Estimated by a model fitted to DFT

estimated r2SCAN+rVV10 run on TiSi₂ (001) [Cmcm]/SrCaSi (100) [Pnma] stack (remark: this method failed a lab check: work of separation) finished: work of separation = 0.95 J m⁻²
estimated r2SCAN+rVV10 run on P4/mbm V3B2(110) on P21/c As2S3(010) (remark: this method failed a lab check: work of separation) finished: work of separation = 3.86 J m⁻²
estimated r2SCAN+rVV10 run on NbIr (101) [P4/mmm]/HfB₂ (0001) [P6/mmm] stack finished: work of separation = 5.42 J m⁻²
estimated r2SCAN+rVV10 run on interface between Ti (0001) and SrF₂ (110) (fluorite type) (remark: this method failed a lab check: a work of adhesion's change between two substrates) finished: work of separation = 0.87 J m⁻²
estimated r2SCAN+rVV10 run on Pd₂B (010) [Pnnm]/Sm₂O₂S (011̄1) [P3̄m1] stack (remark: this method failed a lab check: work of separation) finished: work of separation = 0.98 J m⁻²
estimated r2SCAN+rVV10 run on Cd (0001) [P6₃/mmc]/CoSn (101̄0) [P6/mmm] stack finished: work of separation = 1.78 J m⁻²
estimated r2SCAN+rVV10 run on MoS₂ (0001) [P6₃/mmc]/SnSe (100) [Pnma] stack finished: work of separation = 0.36 J m⁻²
estimated r2SCAN+rVV10 run on P6322 Ni3N(0001) on F-43m AgI(111)A (remark: this method failed a lab check: work of separation) finished: work of separation = 1.34 J m⁻²
estimated r2SCAN+rVV10 run on CuInSe₂ (101) [I4̄2d]/CuGaSe₂ (101) [I4̄2d] stack finished: work of separation = 0.79 J m⁻²
estimated r2SCAN+rVV10 run on Pt₃Te₄ (0001) [R3̄m]/PtAl (100) [P2₁3] stack finished: work of separation = 1.21 J m⁻²
estimated r2SCAN+rVV10 run on NdCd (110) [Pm3̄m]/Co₂FeAl (100) [Fm3̄m] stack finished: work of separation = 3.18 J m⁻²
estimated r2SCAN+rVV10 run on interface between Zn (0001) and PtSi (111) (MnP type) (remark: this method has passed no lab check, and failed one on pairs that react) finished: work of separation = 1.78 J m⁻²
estimated r2SCAN+rVV10 run on Ta₂GaC (0001) [P6₃/mmc]/CdTe (100) [F4̄3m] stack (remark: this method failed a lab check: work of separation) finished: work of separation = 2.12 J m⁻²
estimated r2SCAN+rVV10 run on P63/mmc AlTi4N3(0001) on Fm-3m ThN(100) finished: work of separation = 2.34 J m⁻²
estimated r2SCAN+rVV10 run on interface between CuAu (101) and HfC (110) (rock salt type) (remark: this method has passed no lab check, and failed one on pairs that react) finished: work of separation = 3.64 J m⁻²
estimated r2SCAN+rVV10 run on Ag (100) [Fm3̄m]/ZrSi (010) [Cmcm] stack finished: work of separation = 2.19 J m⁻²
estimated r2SCAN+rVV10 run on Cu₆Sn₅ (100) [C2/c]/Al (111) [Fm3̄m] stack finished: work of separation = 1.63 J m⁻²
estimated r2SCAN+rVV10 run on Ti₉Se₂ (100) [Pbam]/HfO₂ (110) [Fm3̄m] stack (remark: this method failed a lab check: work of separation) finished: work of separation = 2.53 J m⁻²
estimated r2SCAN+rVV10 run on I41md NbP(001) on P-6m2 InSe(0001) (remark: this method failed a lab check: work of separation) finished: work of separation = 1.9 J m⁻²
estimated r2SCAN+rVV10 run on ZnS (110) [F4̄3m]/Sr₂GeSe₄ (010) [Ama2] stack finished: work of separation = 0.49 J m⁻²
estimated r2SCAN+rVV10 run on ErSb (100) [Fm3̄m]/MoO₃ (100) [Pnma] stack (remark: this method failed a lab check: work of separation) finished: work of separation = 1.1 J m⁻²
estimated r2SCAN+rVV10 run on Pt₆Si₅ (001) [P2₁/m]/SrAgP (101̄0) [P6₃/mmc] stack (remark: this method failed a lab check: work of separation) finished: work of separation = 1.4 J m⁻²
estimated r2SCAN+rVV10 run on P-3m1 SrMg2N2(0001) on P-1 In4Sn3O12(01-1) finished: work of separation = 2.1 J m⁻²
estimated r2SCAN+rVV10 run on CaHI (001) [P4/nmm]/ZnSiAs₂ (100) [I4̄2d] stack finished: work of separation = 0.19 J m⁻²
estimated r2SCAN+rVV10 run on Ir(111) on MgCO3(10−14) (calcite structure) (remark: this method failed a lab check: a work of adhesion's change between two substrates) finished: work of separation = 0.59 J m⁻²
estimated r2SCAN+rVV10 run on interface between Ta (110) and Mo₂C (101) (ζ-Fe2N type) (remark: this method has passed no lab check, and failed one on pairs that react) finished: work of separation = 4.95 J m⁻²
estimated r2SCAN+rVV10 run on Pm-3m FeCo(110) on P-3m1 BaMg2Sb2(0001) (remark: this method failed a lab check: work of separation) finished: work of separation = 1.79 J m⁻²
estimated r2SCAN+rVV10 run on Cu (111) [Fm3̄m]/ZrS (001) [P4/nmm] stack finished: work of separation = 1.32 J m⁻²
estimated r2SCAN+rVV10 run on W (110) [Im3̄m]/ScB₂ (0001) [P6/mmm] stack finished: work of separation = 6.39 J m⁻²
estimated r2SCAN+rVV10 run on MoB (001) [I4₁/amd]/BaS₃ (001) [P4̄2₁m] stack (remark: this method failed a lab check: work of separation) finished: work of separation = 1.48 J m⁻²
estimated r2SCAN+rVV10 run on Pt₃Si (101̄) [C2/m]/RbNdO₂ (101̄4) [R3̄m] stack (remark: this method failed a lab check: work of separation) finished: work of separation = 1.39 J m⁻²
estimated r2SCAN+rVV10 run on MgV₂O₆ (001) [C2/m]/SnTe (100) [Fm3̄m] stack finished: work of separation = 0.45 J m⁻²